{"compound": "Os(0001) [P6₃/mmc] on top of BaTiO₃(100) [P4mm]", "method": "ML-r²SCAN+rVV10", "closest atomic contact across the interface [Å]": 2.1}
{"compound": "MgS(100) [Fm-3m] on top of PtO₂(010) [Pnnm]", "method": "ML-r²SCAN+rVV10", "closest atomic contact across the interface [Å]": 1.9}
{"compound": "CaO(100) [Fm-3m] on top of BaCO₃(101) [Pnma]", "method": "ML-r²SCAN+rVV10", "closest atomic contact across the interface [Å]": 2.5}
{"compound": "Pnma SrV2O6(001) on P63/mmc YSF(10-10), fit 2", "method": "ML-r²SCAN+rVV10", "closest atomic contact across the interface [Å]": 2.2}
{"compound": "Ca₂Nb₂O₇(110) [Fd-3m] on top of BaSnO₃(100) [Pm-3m]", "method": "ML-r²SCAN+rVV10", "closest atomic contact across the interface [Å]": 2.0}
{"compound": "CoPt(100) [P4/mmm] on top of WSe₂(0001) [P6₃/mmc]", "method": "ML-r²SCAN+rVV10", "closest atomic contact across the interface [Å]": 2.5}
{"compound": "ZrS(001) [P4/nmm] on top of CuGaSe₂(110) [I-42d]", "method": "ML-r²SCAN+rVV10", "closest atomic contact across the interface [Å]": 2.6}
{"compound": "CsH(100) [Fm-3m] on top of TiN(100) [Fm-3m]", "method": "ML-r²SCAN+rVV10", "closest atomic contact across the interface [Å]": 2.1}